Estimated by a model fitted to DFT

We ran ML-predicted r²SCAN+rVV10 on a Li(100) (Im$\bar{3}$m)/ScB$_{2}$(10$\bar{1}$1) (P6/mmm) junction and found that its work of separation is 1.86 J/m². We ran ML-predicted r²SCAN+rVV10 on a Pt(111) (Fm$\bar{3}$m)/BaZnOS(010) (Cmcm) junction (remark: this method failed a lab check: work of separation) and found that its work of separation is 1.38 J/m². We ran ML-predicted r²SCAN+rVV10 on Rh(001) on anti-CdI2-type Ta$_{2}$C(01$\bar{1}$2) (remark: this method has passed no lab check, and failed one on pairs that react) and found that its work of separation is 5.01 J/m². We ran ML-predicted r²SCAN+rVV10 on P63/mmc Ti3AlC2(0001) on Fm-3m PtIn2(111) and found that its work of separation is 2.87 J/m².